ML-DFT (r2SCAN) gives protoenstatite (magnesium metasilicate) (300 K) an isotopically pure κ<sub>ph</sub> of 5.3 W/(m K).

ML-DFT (r2SCAN) gives monoclinic Ga<sub>2</sub>Ti<sub>2</sub>O<sub>7</sub> in No. 10 an average lattice thermal conductivity κ<sub>L</sub> at 300 K without isotope scattering (Boltzmann transport equation, r2SCAN) of 6.0 W/(m K).

ML-DFT (r2SCAN) predicts that hexagonal La3ZnAlS7 in No. 173 (T/K = 300) has an isotopically pure κ<sub>ph</sub> of 1.77 W/(m K).

ML-r2SCAN+rVV10 predicts that ThW6Se11S3 in Cc (at 300 K) has an isotopically pure κ<sub>ph</sub> of 7.2 W/(m K).

ML-DFT (r2SCAN) predicts that orthorhombic Cs<sub>2</sub>Sc<sub>2</sub>MnSe<sub>5</sub> in No. 71 (300 K) has an isotopically pure κ<sub>ph</sub> of 1.41 W/(m K).

ML-DFT (r2SCAN) predicts that monoclinic Sc<sub>8</sub>Cu<sub>7</sub>Sn<sub>8</sub>Te<sub>8</sub>PtSe<sub>16</sub> in No. 8 (300 K) has an isotopically pure κ<sub>ph</sub> of 1.05 W/(m K).

ML-DFT (r2SCAN) predicts that monoclinic Gd<sub>2</sub>Si<sub>2</sub>O<sub>7</sub> (gadolinium pyrosilicate) in No. 15 (300 K) has an isotopically pure κ<sub>ph</sub> of 3.9 W/(m K).

ML-DFT (r2SCAN) gives triclinic Lu<sub>4</sub>Cd<sub>6</sub>Se<sub>4</sub>S<sub>5</sub>O<sub>3</sub> in No. 2 an average lattice thermal conductivity κ<sub>L</sub> at 300 K without isotope scattering (Boltzmann transport equation, r2SCAN) of 1.49 W/(m K).

ML-r2SCAN+rVV10 predicts that Ba2Y2Zn8O13 in Cm (at 300 K) has an isotopically pure κ<sub>ph</sub> of 2.58 W/(m K).

ML-DFT (r2SCAN) predicts that triclinic Na<sub>2</sub>Sr<sub>3</sub>Ca<sub>3</sub>VRuO<sub>12</sub> in No. 2 (300 K) has an isotopically pure κ<sub>ph</sub> of 2.15 W/(m K).

ML-DFT (r2SCAN) predicts that Gd5Ru2O12 in C2/m (at 300 K) has an isotopically pure κ<sub>ph</sub> of 10.3 W/(m K).

ML-DFT (r2SCAN) gives Ca4Ti3GeN8 in R-3m (at 300 K) an isotopically pure κ<sub>ph</sub> of 3.5 W/(m K).

ML-r2SCAN+rVV10 gives orthorhombic Cs<sub>2</sub>NaInSb<sub>2</sub> in No. 72 an average lattice thermal conductivity κ<sub>L</sub> at 300 K without isotope scattering (Boltzmann transport equation, r2SCAN) of 1.14 W/(m K).

ML-DFT (r2SCAN) predicts that triclinic RbGeF<sub>6</sub> in No. 2 (300 K) has an isotopically pure κ<sub>ph</sub> of 1.03 W/(m K).

ML-DFT (r2SCAN) gives YMg2Al3PN7 in Pmn21 (at 300 K) an isotopically pure κ<sub>ph</sub> of 18.1 W/(m K).

ML-DFT (r2SCAN) predicts that trigonal H<sub>32</sub>C<sub>29</sub>N<sub>12</sub> in No. 163 has an average lattice thermal conductivity κ<sub>L</sub> at 300 K without isotope scattering (Boltzmann transport equation, r2SCAN) of 1.42 W/(m K).

ML-DFT (r2SCAN) predicts that Sc3MgInS7 in P63 (at 300 K) has an isotopically pure κ<sub>ph</sub> of 2.43 W/(m K).

ML-DFT (r2SCAN) gives Zn2SnSiN4 in Pmn21 (at 300 K) an isotopically pure κ<sub>ph</sub> of 41 W/(m K).

ML-DFT (r2SCAN) gives orthorhombic Al<sub>2</sub>Zn<sub>6</sub>Te<sub>3</sub>Se<sub>6</sub> in No. 59 an average lattice thermal conductivity κ<sub>L</sub> at 300 K without isotope scattering (Boltzmann transport equation, r2SCAN) of 5.9 W/(m K).

ML-DFT (r2SCAN) predicts that orthorhombic Ba<sub>3</sub>PO<sub>2</sub>N<sub>2</sub>H in No. 62 (300 K) has an isotopically pure κ<sub>ph</sub> of 1.60 W/(m K).

ML-DFT (r2SCAN) predicts that orthorhombic Y<sub>2</sub>CuO<sub>4</sub> in No. 43 (300 K) has an isotopically pure κ<sub>ph</sub> of 4.7 W/(m K).

ML-DFT (r2SCAN) predicts that triclinic Cs<sub>2</sub>Se<sub>2</sub>O<sub>7</sub> in No. 1 has an average lattice thermal conductivity κ<sub>L</sub> at 300 K without isotope scattering (Boltzmann transport equation, r2SCAN) of 0.44 W/(m K).

ML-r2SCAN+U predicts that monoclinic NaCr<sub>3</sub>O<sub>8</sub> in No. 14 (300 K) has an isotopically pure κ<sub>ph</sub> of 1.89 W/(m K).

ML-DFT (r2SCAN) predicts that tetragonal NaTlGa2Te4 in No. 124 (T/K = 300) has an isotopically pure κ<sub>ph</sub> of 0.55 W/(m K).

ML-r2SCAN+rVV10 gives monoclinic Tl<sub>2</sub>InAlTe<sub>4</sub> in No. 9 (temperature: 300) an average lattice thermal conductivity κ<sub>L</sub> at 300 K without isotope scattering (Boltzmann transport equation, r2SCAN) of 0.303 W/(m K).

ML-r2SCAN+rVV10 gives tetragonal LiCuGa<sub>2</sub>Te<sub>4</sub> in No. 82 an average lattice thermal conductivity κ<sub>L</sub> at 300 K without isotope scattering (Boltzmann transport equation, r2SCAN) of 7.9 W/(m K).

ML-r2SCAN+rVV10 predicts that K2MgInOsBr12 in C2/c (temperature: 300) has an average lattice thermal conductivity κ<sub>L</sub> at 300 K without isotope scattering (Boltzmann transport equation, r2SCAN) of 0.37 W/(m K).

ML-DFT (r2SCAN) gives rhombohedral Ca<sub>3</sub>Sc<sub>4</sub>O<sub>9</sub> in No. 146 an average lattice thermal conductivity κ<sub>L</sub> at 300 K without isotope scattering (Boltzmann transport equation, r2SCAN) of 3.6 W/(m K).

ML-DFT (r2SCAN) gives orthorhombic Tl<sub>2</sub>YScS<sub>4</sub> in No. 31 (300 K) an isotopically pure κ<sub>ph</sub> of 0.78 W/(m K).

ML-DFT (r2SCAN) gives tetragonal KMg<sub>2</sub>InS<sub>4</sub> in No. 82 (temperature: 300) an average lattice thermal conductivity κ<sub>L</sub> at 300 K without isotope scattering (Boltzmann transport equation, r2SCAN) of 2.65 W/(m K).

ML-r2SCAN+rVV10 predicts that Al3GaN4 in Pc (temperature: 300) has an average lattice thermal conductivity κ<sub>L</sub> at 300 K without isotope scattering (Boltzmann transport equation, r2SCAN) of 140 W/(m K).

ML-DFT (r2SCAN) gives triclinic Zn<sub>12</sub>CdHg<sub>3</sub>S<sub>16</sub> in No. 1 an average lattice thermal conductivity κ<sub>L</sub> at 300 K without isotope scattering (Boltzmann transport equation, r2SCAN) of 3.3 W/(m K).